According to ML-r²SCAN, a (100)-oriented tetragonal ordered Hf$_{0.8}$Ti$_{0.2}$C surface (space group #87) has a surface energy of 2.02 J/m2. At the ML-r²SCAN level, a (110)-oriented orthorhombic MnZrCuO$_6$ surface (space group #33) shows a surface energy of 0.90 J/m2. At the ML-r2SCAN+rVV10 level, a (11$\bar{2}$)-oriented monoclinic TaLi$_2$O$_3$ surface (space group #12) shows a surface energy of 1.16 J/m2. At the ML-r²SCAN level, a (211)-oriented orthorhombic Pd$_6$Ni$_2$Fe surface (space group #69) shows a surface energy of 1.78 J/m2.